Machine-learning estimates, not calculations

Calculations on tantalum on the tin site adjacent to tellurium on the oxygen site (TaSn–TeO) in rutile SnO2 with ML-hybrid DFT (HSE06) yield an E_bind for Ta_Sn⁺¹ + Te_O⁰ ⇌ (Ta_Sn-Te_O)⁺¹ (positive means attraction) of 0.16 eV. With surrogate hybrid DFT (HSE06), we obtain for gallium on the fluorine site adjacent to nitrogen at an interstitial site (Ga_F–N_i) in alpha-CaF2 an E_bind for Ga_F⁺¹ + N_i⁻¹ ⇌ (Ga_F-N_i)⁰ (positive means attraction) of 2.31 eV.